Machine-learning estimates for possibly hypothetical materials

With ML-r2SCAN, we obtain for B2AlAsS6 (C2/c) a C12 of 20 GPa.

Calculations on VMo3S8 (Pmm2) with ML-r2SCAN+rVV10 yield a DOS at the Fermi level of 0.124 per eV per atom.